Estimates for ideal, clean interfaces

Compound & Method & Remark & Result \\
\hline
tetragonal Cr₅B₃ (101)/orthorhombic FeAl₆ (001) & ML-estimated r²SCAN+rVV10 & - & ideal work of separation (W_sep) 4.5 J m⁻² \\
cubic Al (100)/cubic Ti₃InN (100) & ML-estimated r²SCAN+rVV10 & - & ideal work of separation (W_sep) 2.9 J m⁻² \\
orthorhombic Sr₃Sn₂O₇ (100)/rhombohedral NaHoS₂ (101̄4) & ML-estimated r²SCAN+rVV10 & - & ideal work of separation (W_sep) 1.2 J m⁻² \\
cubic VTc (111)/cubic Mo (110) & ML-estimated r²SCAN+rVV10 & - & ideal work of separation (W_sep) 4.9 J m⁻² \\
hexagonal Hf (0001)/cubic InP (111)A & ML-estimated r²SCAN+rVV10 & this method failed a lab check: work of separation & ideal work of separation (W_sep) 2.9 J m⁻² \\
cubic Po (100)/cubic HoTl (110) & ML-estimated r²SCAN+rVV10 & - & ideal work of separation (W_sep) 1.5 J m⁻² \\
orthorhombic PdGe (101)/cubic Ta (110) & ML-estimated r²SCAN+rVV10 & - & ideal work of separation (W_sep) 4 J m⁻² \\
P63/mmc PdTe(10-10) on C2/m MgV2O6(001) & ML-estimated r²SCAN+rVV10 & this method failed a lab check: work of separation & ideal work of separation (W_sep) 0.3 J m⁻² \\
monoclinic Ta₆S (101̄)/hexagonal Zn (101̄0) & ML-estimated r²SCAN+rVV10 & - & ideal work of separation (W_sep) 2.4 J m⁻² \\
hexagonal Ti (0001)/hexagonal YSi₂ (112̄0) & ML-estimated r²SCAN+rVV10 & - & ideal work of separation (W_sep) 3.2 J m⁻² \\
rhombohedral B (101̄1)/SnSe (010) (Cmcm) & ML-estimated r²SCAN+rVV10 & - & ideal work of separation (W_sep) 1.7 J m⁻² \\
hexagonal MoP (101̄0)/tetragonal WSi₂ (001) & ML-estimated r²SCAN+rVV10 & - & ideal work of separation (W_sep) 3.2 J m⁻² \\
tetragonal In (110)/TiSi₂ (111) (Fddd) & ML-estimated r²SCAN+rVV10 & - & ideal work of separation (W_sep) 1.3 J m⁻² \\
Cmce KO(111) on R-3 ZnPtF6(01-12) & ML-estimated r²SCAN+rVV10 & - & ideal work of separation (W_sep) 1.1 J m⁻² \\
I4/mmm Y2BiO2(101) on Cc Ga2S3(010) & ML-estimated r²SCAN+rVV10 & this method failed a lab check: work of separation & ideal work of separation (W_sep) 1.2 J m⁻² \\
Ag (111)/Sr-terminated cubic perovskite-structured SrMoO₃ (001) interface & ML-estimated r²SCAN+rVV10 & this method has passed no lab check, and failed one on pairs that react & separation work 1.1 J m⁻² \\
hexagonal NbN (101̄0)/tetragonal CoSn₂ (110) & ML-estimated r²SCAN+rVV10 & - & ideal work of separation (W_sep) 0.9 J m⁻² \\
trigonal Ge₂Sb₂Te₅ (0001)/cubic Li₂O (111) & ML-estimated r²SCAN+rVV10 & - & ideal work of separation (W_sep) 0.3 J m⁻² \\
Co (0001)/CrB-structured TaB (101) interface & ML-estimated r²SCAN+rVV10 & this method has passed no lab check, and failed one on pairs that react & separation work 4 J m⁻² \\
hexagonal NbAu₂ (112̄0)/orthorhombic Bi₂GeO₅ (100) & ML-estimated r²SCAN+rVV10 & this method failed a lab check: work of separation & ideal work of separation (W_sep) 1.8 J m⁻² \\
tetragonal ZnIn₂Se₄ (100)/cubic AlP (110) & ML-estimated r²SCAN+rVV10 & - & ideal work of separation (W_sep) 0.7 J m⁻² \\
Pm-3m YPd3(100) on Pm-3m SrTl(111) & ML-estimated r²SCAN+rVV10 & - & ideal work of separation (W_sep) 2.5 J m⁻² \\
cubic LaCd (110)/cubic TmIn₃ (110) & ML-estimated r²SCAN+rVV10 & - & ideal work of separation (W_sep) 1.9 J m⁻² \\
Immm Nb3B4(001) on Pm-3m TmMg(110) & ML-estimated r²SCAN+rVV10 & - & ideal work of separation (W_sep) 3.4 J m⁻² \\
tetragonal Hf₂Ge (112)/cubic Cu₂O (111) & ML-estimated r²SCAN+rVV10 & this method failed a lab check: work of separation & ideal work of separation (W_sep) 3.3 J m⁻² \\
hexagonal Mg (101̄0)/tetragonal CuAl₂ (110) & ML-estimated r²SCAN+rVV10 & - & ideal work of separation (W_sep) 1.7 J m⁻² \\
Tl (0001)/zircon-structured YVO₄ (100) interface & ML-estimated r²SCAN+rVV10 & this method failed a lab check: a work of adhesion's change between two substrates & separation work 0.5 J m⁻² \\
orthorhombic SrN₆ (001)/hexagonal GaN (0001)B & ML-estimated r²SCAN+rVV10 & - & ideal work of separation (W_sep) 1 J m⁻² \\
P6/mmm ScB2(0001) on Fd-3m ScNi2(111) & ML-estimated r²SCAN+rVV10 & - & ideal work of separation (W_sep) 5.4 J m⁻² \\
cubic PtIn₂ (111)/hexagonal Ti₃SiC₂ (0001) & ML-estimated r²SCAN+rVV10 & - & ideal work of separation (W_sep) 3 J m⁻² \\
tetragonal IrO₂ (110)/cubic KBr (110) & ML-estimated r²SCAN+rVV10 & this method failed a lab check: work of separation & ideal work of separation (W_sep) 1.1 J m⁻² \\
tetragonal FePd (001)/cubic YN (100) & ML-estimated r²SCAN+rVV10 & this method failed a lab check: work of separation & ideal work of separation (W_sep) 2.5 J m⁻² \\